Estimates for ideal, clean interfaces

formula & functional & interfacial work of separation [J/m2] \\
\hline
P41212 TeO2(110) on P21/m Zn3Mo2O9(001) & ML-predicted r2SCAN+rVV10 & 0.95 \\
hexagonal Ti5Si3 (10-10)/hexagonal Ta3AlC2 (0001) stack & ML-predicted r2SCAN+rVV10 & 4.92 \\